amorphous Y46Si34Al20 oxide
functional: ML-r2SCAN
remark: a learned potential made the glass
formation energy per atom (ΔEf): -3.4 eV/atom

amorphous Al89Ti11 oxynitride with 23% N
functional: ML-r2SCAN
remark: a learned potential made the glass
formation energy per atom (ΔEf): -2.6 eV/atom

Fm-3m Pt(111) on R-3m Ca2Pt3O8(0001)
functional: ML-r²SCAN+rVV10
remark: this method failed a lab check
W_sep: 1.2 J/m2

Au2O3 in Fdd2
functional: ML-HSE06
estimated bandgap: 2.6 eV

NbIrPt2(321) in I4/mmm
functional: ML-r2SCAN
r²SCAN adsorption energy of NH3: -1.3 eV

P42/mnm MgF2(110) on Pm-3m BaSnO3(100), fit 3
functional: ML-r²SCAN+rVV10
remark: this method failed a lab check
W_sep: 0.9 J/m2

La0.5Y0.5Al0.5In0.5O3/Ba0.5Sr0.5TiO3 on KTaO3(001)
functional: an ML model of a dielectric-dependent hybrid + SOC
remark: this method failed a lab check
conduction band offset of Ba0.5Sr0.5TiO3 with respect to La0.5Y0.5Al0.5In0.5O3: -2.5 eV

CuTcF6(10-14) in R-3, from the bulk band edges
functional: ML-HSE06
valence band maximum below the vacuum level: 8.9 eV

interface of SrTiO3 with AgNbO3, strained to CaTiO3 (001)
functional: an ML model of a dielectric-dependent hybrid + SOC
remark: this method failed a lab check
valence band offset of SrTiO3 with respect to AgNbO3: -0.9 eV

Sr2PtAuP2(20-21) in P-6m2
functional: ML-r2SCAN
surface formation energy: 0.9 J/m2

PbGe2I6 in P-31m, (2-1-12) surface
functional: ML-r2SCAN
surface formation energy: 0.1 J/m2

AgFeAs2O7(001) in P21/c
functional: ML-r2SCAN
surface formation energy: 0.6 J/m2

Y2HfNb2In2O12 in C2/m
functional: ML-r2SCAN
incompressibility: 161 GPa

MoNi4P(023) in Cmcm
functional: ML-RPBE
ΔE_S (RPBE): -2.0 eV

triclinic HfZrO4(110) [baddeleyite (110)] with a ZnSb(001) overlayer
functional: ML-r²SCAN+rVV10
remark: this method failed a lab check
W_sep: 0.8 J/m2

ZnVO3F in Pca21
functional: ML-r²SCAN and r²SCAN+rVV10
total (electronic + ionic) dielectric constant: 20

YCuF6 in R-3
functional: ML-r2SCAN
remark: without LO-TO splitting
highest optical phonon frequency at Γ: 580 cm-1

Sc2HfIr2 in P-3m1
functional: ML-r2SCAN
E_form: -0.9 eV/atom

GaSb/In0.25Al0.75As on GaSb(001)
functional: ML-HSE06 + SOC
remark: this method failed a lab check
valence band offset of GaSb with respect to In0.25Al0.75As: 0.7 eV

antimonene monolayer contacted by Zn(0001)
functional: ML-r²SCAN+rVV10
unrelaxed W_sep: 0.5 J/m2

bcc Cr, dilute Mg solute
functional: ML-r2SCAN
enthalpy of dissolution of the solute from its elemental form: 1.3 eV

Fe3Co2Ge8Os3 in R3m
functional: ML-r2SCAN
incompressibility: 162 GPa

Ba2BiGaO5 in Imma, V_O, at the allowed chemical potentials that minimize its formation energy
functional: ML-r²SCAN with HSE06 band edges
remark: further charges may be stable
defect formation energy with EF halfway between the VBM and CBM: 1.1 eV

Ta(111)/ErCuOSe(102) (P4/nmm)
functional: ML-r²SCAN+rVV10 with HSE06 band edges
remark: this method failed a lab check; 4f levels left out
electron injection barrier: 0.9 eV

FeTaO4(001) in C2/m, from the bulk band edges
functional: ML-HSE06
valence band maximum below the vacuum level: 7.6 eV

Hg2OBr in C2/c
functional: ML-r2SCAN
remark: without LO-TO splitting
highest optical phonon frequency at Γ: 521 cm-1

LuIn3W4O10 in P21, (010) surface
functional: ML-r2SCAN
surface formation energy: 0.4 J/m2

stack with a mixed oxide of ytterbium (50%) and zirconium (50%) between amorphous SiO2 and amorphous HfO2
functional: ML-r2SCAN
remark: a learned potential made the glass; this method failed a lab check; the HfO2 is largely crystalline
Vth shift: -0.15 V

CuZrAsSe2(150) in Cmc21
functional: ML-r2SCAN
work function φ: 5.1 eV

Im-3m Nb(110) on R-3m Cs2O(0001)
functional: ML-r²SCAN+rVV10 with HSE06 band edges
remark: this method failed a lab check
electron injection barrier: 1.7 eV

interface of Ge0.875Sn0.125 with GaAs, strained to GaAs0.3125P0.6875 (110)
functional: ML-HSE06 + SOC
remark: this method failed a lab check
valence band offset of Ge0.875Sn0.125 with respect to GaAs: 0.9 eV

Nb3Au2 in contact with AlGaAs2(001)
functional: ML-r²SCAN with HSE06 band edges
remark: this method failed a lab check
electron injection barrier: 0.9 eV